Ba3La2Sc5Al5 in R3
functional: ML-DFT (r2SCAN)
ωp: 1.22 eV